Calculated results with some random noise added

| compound | space group | system | theory | result |
|---|---|---|---|---|
| monoclinic HfO2 | - | vacancy-La pair (VO–LaHf) | approximate HSE06 hybrid DFT | complex binding energy (positive if bound) for La_{Hf}¹⁻ + Vac_{O}²⁺ -> (La_{Hf}-Vac_{O})¹⁺ 1.07 eV |
| alpha-Al2O3 | R-3c, No. 167 | Y-Ca pair (YAl–CaAl) | approximate HSE06 hybrid DFT | complex binding energy (positive if bound) for Ca_{Al}¹⁺ + Y_{Al}⁰ -> (Ca_{Al}-Y_{Al})¹⁺ 0.16 eV |
| 4H-SiC | P63mc | Cl on C's site next to a vacancy of C | approximate HSE06 hybrid DFT | (3+/2+) CTL above the VBM 0.73 eV |
| wurtzite GaN | P63mc | Fe on Ga's site next to P on N's site | approximate HSE06 hybrid DFT | (0/1-) CTL above the VBM 2.45 eV |
| HfZrO4 | Pc, No. 7 | Ti-N pair (TiHf–NO), ordered mixed crystal | approximate HSE06 hybrid DFT | complex binding energy (positive if bound) for N_{O}¹⁻ + Ti_{Hf}¹⁻ -> (N_{O}-Ti_{Hf})²⁻ -0.12 eV |